Properties predicted by machine learning for materials that may not exist (not simulated directly)

Q: What does ML-r2SCAN meta-GGA give for AuGe2Ho [Immm]?
A: The root-mean-square Fermi velocity is 6.53 ×10⁵ m/s.